Estimated by a model fitted to DFT

formula; system; theory; remark; (2+/4+) level relative to the valence band maximum [eV]
m-hafnium dioxide; Se-Sr pair (Se_O–Sr_Hf); surrogate HSE; shallow levels aren't counted; 1.28